Estimates for ideal, clean interfaces

Task: estimate the estimated r²SCAN+rVV10 result for hexagonal YSi₂(112̄0)/tetragonal BaS₃(001) (remark: this method failed a lab check: work of separation).
Answer: work of separation 0.97 J/m^2

Q: What does estimated r²SCAN+rVV10 give for monoclinic Zn₂V₂O₇(110)/orthorhombic CaH₂(001)?
A: The work of separation is 0.95 J/m^2.

Q: What does estimated r²SCAN+rVV10 give for trigonal ZrTe₂(0001)/TiSi₂(021) (Cmcm)?
A: The work of separation is 0.46 J/m^2.

Q: What does estimated r²SCAN+rVV10 give for P-4m2 AlGaAs2(001) [zincblende (100)] on I-4 ZnIn2Se4(100)?
A: The work of separation is 0.66 J/m^2.